Estimates, from a fitted model

# ML-estimated heat of formation [eV/at.]
Y2MnSO4 -3.02
Li3SbSe3 -0.99
Nb0.9221Ta0.0589B2 -0.74
SiNi2Pd -0.50
lithium disulfide -1.14
CaP5 -0.50
MnTaGe -0.35
Ca3SiP4O15 -3.03
Sn2N2S -0.16
NaCaN -0.53
MnCoNi2O4 -1.49
Cd2Na2O3 -1.41
Nb2Tm4Rb2As2O15 -2.94
AgAsSe3 -0.10
Mn2Si -0.33
GdCoO2.938Sb0.03 (Pnma) -2.59
Eu3ClO4 (Cmcm) -3.31
Tl2Se3 (Pnma) -0.23
NaCs3O2 -1.26
GeB2O4 -2.29
PtGd2O4 -2.84
LuKBr4 (P21/c) -2.10
Ti3InN2 -1.37
Nb2Se4S13 -0.42